# Output of a DFT surrogate for real and hypothetical materials (not calculations)

Te dissolved in Mo at 900 K
functional: ML-r²SCAN
free energy of grain boundary segregation: -1.31 eV

Zn dissolved in Ag at 500 K
functional: ML-r²SCAN
free energy of grain boundary segregation: -0.14 eV